Estimates, from a fitted model

Each compound, then its ML-estimated thermal conductivity [W/(m K)]
InSnTe₃ = 0.56
KCdSb = 1.64
LaMg₃P₃ = 3.38
Pt(CoSb₃)₄ = 3.80
O₂₅Pr₆Si₂Ti₆ = 1.57
Al₅Sm₃O₁₂ (Ia3̄d, #230) = 8.6
GeC = 536
CsIn₀.₉₈Er₀.₀₂F₄ = 1.65
CeIn4Rh2 = 16.4
KCuBi = 1.80
Ta2Pb2N6Cl10O13 = 0.89
Zr₀.₂₅Ti₀.₇₅CoSb = 13.8
Nd2Ge2O7 = 2.21
V₀.₈₇₃Os₀.₀₉₇Sb₂ = 1.98
ScCd2Si2As5 = 2.35
Ni₁₂P₇Nd₂ = 5.2
Yb₃Al₅Se₁₂ = 1.37
Sc₀.₉₃Yb₀.₀₇BO₃ = 14.3
YbBr₂.₂₅F₀.₇₅ = 1.27
KLuS2O8 = 2.36
Cd₀.₁₆Zn₀.₈₄Te = 3.52
LiBiCl₄ (I4₁/a, #88) = 0.62
Zn₂Ge = 21.4
Li0.68InAg0.32Se2 = 1.44
HgS3 = 1.16
SrMnF4 = 1.90
Cs₂PbAs₄O₁₂ = 1.32
Sr₂Gd₂O₅ = 1.61
YRh₂.₅Ni₀.₅C₀.₄₄₄ = 14.4
In₂As₃H₆C₂NO₁₁ = 1.22
Sr₀.₇₅Cd₀.₂₅F₂ = 2.21
CuTeSeO = 1.92